# Estimates from a network trained on simulations for possibly hypothetical materials

C$_{7}$H$_{5}$P in Pc, monoclinic
functional: ML-r²SCAN+rVV10
Debye temperature of the mean phonon frequency: 2069 K